Surrogate-model predictions

estimated DFT-HSE06 predicts that Li on Sn's site next to Te on O's site in rutile SnO2 in P42/mnm has a pairing energy ((Li_Sn-Te_O)[+2] formed from Li_Sn[0] + Te_O[+2], isolated defects minus complex) of 5.66 eV. ML-DFT-HSE06 gives a boron–vacancy defect pair (B_In–V_P) in InP (remark: shallow levels aren't counted) a (-1/0) acceptor level below the conduction band of 0.05 eV. ML-DFT-HSE06 predicts that a carbon–fluorine defect pair (C_B–F_N) in c-BN (remark: shallow levels aren't counted) has a (+2/+3) triple donor level above the valence band of 1.94 eV. estimated DFT-HSE06 predicts that a magnesium–silicon defect pair (Mg_Y–Si_O) in cubic Y2O3 (remark: shallow levels aren't counted) has a (-1/+1) transition level below the conduction band of 2.21 eV. surrogate DFT-HSE06 predicts that a tellurium–hydrogen defect pair (Te_O–H_i) in cubic Sc2O3 has a pairing energy ((Te_O-H_i)[+3] formed from Te_O[+2] + H_i[+1], isolated defects minus complex) of -0.04 eV. estimated DFT-r2SCAN gives interstitial carbon (C_i) diffusion in θ-Al2O3 (q = +2) a migration barrier of 1.3 eV. ML-predicted DFT-HSE06 gives a zirconium–iron defect pair (Zr_Be–Fe_i) in bromellite (BeO) a pairing energy ((Zr_Be-Fe_i)[+4] formed from Zr_Be[+2] + Fe_i[+2], isolated defects minus complex) of -2.33 eV. ML-DFT-HSE06 predicts that an arsenic–zinc defect pair (As_O–Zn_Al) in rhombohedral LaAlO3 has a pairing energy ((As_O-Zn_Al)[+6] formed from As_O[+7] + Zn_Al[-1], isolated defects minus complex) of 2.03 eV. surrogate DFT-HSE06 gives a nitrogen–sodium defect pair (N_O–Na_Si) in sinoite (Si2N2O) (remark: shallow levels aren't counted) a (+2/+3) triple donor level above the valence band of 0.29 eV. estimated DFT-HSE06 gives a calcium–lutetium defect pair (Ca_Hf–Lu_Hf) in ferroelectric orthorhombic HfO2 a pairing energy ((Ca_Hf-Lu_Hf)[-3] formed from Ca_Hf[-2] + Lu_Hf[-1], isolated defects minus complex) of -0.3 eV. surrogate DFT-HSE06 predicts that a selenium–vacancy defect pair (Se_S–V_W) in tungstenite (WS2) in #194 (remark: shallow levels aren't counted) has a (-2/-1) double acceptor level above the valence band of 0.8 eV. ML-DFT-HSE06 gives interstitial cadmium (Cd_i) diffusion in garnet Y3Al5O12 (q = 0) a migration barrier of 0.55 eV. ML-predicted DFT-HSE06 predicts that an aluminum–tungsten defect pair (Al_Zr–W_Si) in zircon-type ZrSiO4 has a pairing energy ((Al_Zr-W_Si)[+1] formed from Al_Zr[-1] + W_Si[+2], isolated defects minus complex) of 1.08 eV. ML-DFT-HSE06 gives a gallium–potassium defect pair (Ga_Hf–K_i) in HfSiO4 in #141 a pairing energy ((Ga_Hf-K_i)[+1] formed from Ga_Hf[0] + K_i[+1], isolated defects minus complex) of 0.76 eV. ML-DFT-HSE06 gives a hafnium–tin defect pair (Hf_Ga–Sn_Ga) in GaAs a pairing energy ((Hf_Ga-Sn_Ga)[0] formed from Hf_Ga[+1] + Sn_Ga[+1] + 2 e⁻, isolated defects minus complex) of -0.26 eV. estimated DFT-HSE06 predicts that Sb on Si's site next to interstitial vanadium (V, which isn't a vacancy) in diamond cubic Si in Fd-3m (remark: shallow levels aren't counted) has a (0/+1) donor level below the conduction band of 0.19 eV. ML-estimated DFT-HSE06 gives Be on C's site next to Mg on Si's site in 4H-SiC in P63mc (remark: shallow levels aren't counted) a (+1/+2) double donor level above the valence band of 0.15 eV. ML-predicted DFT-HSE06 gives a niobium–yttrium defect pair (Nb_Ga–Y_Ga) in GaN (remark: shallow levels aren't counted) a (+1/+2) double donor level above the valence band of 2.1 eV. ML-estimated DFT-HSE06 gives a silver–vacancy defect pair (Ag_Al–V_N) in AlN a pairing energy (neutral pair from neutral constituents, isolated defects minus complex) of 5.87 eV. ML-predicted DFT-HSE06 gives a gallium–titanium defect pair (Ga_Zn–Ti_Zn) in InGaZnO4 in #10 (ordered alloy phase) a pairing energy (neutral pair from neutral constituents, isolated defects minus complex) of -0.66 eV. surrogate DFT-HSE06 predicts that a copper–oxygen defect pair (Cu_i–O_i) in α-quartz GeO2 in #152 (remark: shallow levels aren't counted) has a (0/+1) donor level above the valence band of 2.68 eV. surrogate DFT-r2SCAN predicts that interstitial silicon (Si_i) diffusion in tetragonal SnO (q = +4) has a migration barrier of 1.42 eV. ML-estimated DFT-HSE06 predicts that a nitrogen–oxygen defect pair (N_O–O_i) in low quartz (SiO2) has a pairing energy (neutral pair from neutral constituents, isolated defects minus complex) of 2.02 eV. surrogate DFT-HSE06 gives a phosphorus–hydrogen defect pair (P_Zn–H_i) in zinc-blende ZnS a pairing energy ((P_Zn-H_i)[-1] formed from P_Zn[0] + H_i[-1], isolated defects minus complex) of 1.02 eV. ML-estimated DFT-r2SCAN gives Br migration by the vacancy mechanism in TaC in Fm-3m (rock-salt, on C's site, paired with a vacancy of C) a migration barrier of 3.42 eV. ML-estimated DFT-HSE06 gives a phosphorus–carbon defect pair (P_N–C_i) in beta-Si3N4 a pairing energy ((P_N-C_i)[+1] formed from P_N[0] + C_i[+1], isolated defects minus complex) of 1.02 eV. ML-estimated DFT-HSE06 gives interstitial tantalum (Ta_i) diffusion in zinc-blende BAs (q = +1) a migration barrier of 2.66 eV. ML-estimated DFT-HSE06 predicts that a phosphorus–vacancy defect pair (P_Mg–V_O) in MgO has a pairing energy (Fermi level in the middle of the gap, isolated defects minus complex) of 0.45 eV. ML-estimated DFT-HSE06 gives a tin–chromium defect pair (Sn_C–Cr_i) in cubic diamond (C) (remark: shallow levels aren't counted) a (0/+1) donor level above the valence band of 3.46 eV. surrogate DFT-r2SCAN gives interstitial tungsten (W_i) diffusion in anatase TiO2 (q = +2) a migration barrier of 1.84 eV. estimated DFT-HSE06 gives a carbon–potassium defect pair (C_O–K_Zr) in monoclinic ZrO2 (remark: shallow levels aren't counted) a (0/+1) donor level below the conduction band of 1.79 eV. ML-DFT-HSE06 predicts that an oxygen–tantalum defect pair (O_Hf–Ta_Zr) in ordered Hf0.5Zr0.5O2 in #7 (ordered alloy phase) (remark: shallow levels aren't counted) has a (-2/-1) double acceptor level above the valence band of 4.04 eV.